Properties predicted by machine learning for materials that may not exist (not simulated directly)

crystal & theory & remark & electron barrier [eV] \\
\hline
monolayer PdSe2 on NiSi2(111) & ML-r2SCAN+rVV10 with HSE06 band edges & this method failed a lab check & 1.0 \\